According to ML-r2SCAN, a dilute W solute in tetragonal In (I4/mmm) has a heat of solution from its element of 3.10 eV.
At the ML-r2SCAN+rVV10 level, melt-quenched amorphous GeO2–Ga2O3 (85.1 mol% GeO2, 14.9 mol% Ga2O3) (remark: a learned potential made the glass) shows a density of 4.00 g/cm³.